Machine-learning estimates, not calculations

With ML-r²SCAN+rVV10, we obtain for TiGa3 (112)/Pt3Si (11-1) a work of separation of 3.34 J/m2.
With ML-r²SCAN+rVV10, we obtain for Cu2SiSe3 (010)/HfSe3 (10-1) a work of separation of 0.39 J/m2.
Calculations on Re(0001) on SrO(001) (rock salt structure) with ML-r²SCAN+rVV10 (remark: this method failed a lab check: a work of adhesion's change between two substrates) yield a work of separation of 1.01 J/m2.
Calculations on Pmmn Cu3Sn(001) on P21212 Pd7Se4(110) with ML-r²SCAN+rVV10 yield a work of separation of 2.06 J/m2.
With ML-r²SCAN+rVV10, we obtain for CdTe (111)A/Rb2O (111) a work of separation of 0.84 J/m2.
Calculations on C2/m TiO(20-1) on I4/mmm MoSi2(001) with ML-r²SCAN+rVV10 yield a work of separation of 2.61 J/m2.
With ML-r²SCAN+rVV10, we obtain for Bi (0001)/NbIr (100) a work of separation of 2.39 J/m2.
With ML-r²SCAN+rVV10, we obtain for AlB2 (10-11)/ScAl3 (100) a work of separation of 2.34 J/m2.